Estimated by a model fitted to DFT

| crystal | method | remark | interfacial work of separation [J/m^2] |
|---|---|---|---|
| Ti$_{3}$O(10$\bar{1}$0) on CoPt(101) | ML-predicted r2SCAN+rVV10 | - | 4.2 |
| nickel monoaluminide (110) on KInTe$_{2}$(110) | ML-predicted r2SCAN+rVV10 | this method failed a lab check: work of separation | 0.9 |
| titanium carbide (100) on AlTi$_{4}$N$_{3}$(0001) | ML-predicted r2SCAN+rVV10 | - | 4.4 |
| Pnma PdSi(111) on I4/mcm Zr2Si(001) | ML-predicted r2SCAN+rVV10 | - | 3.9 |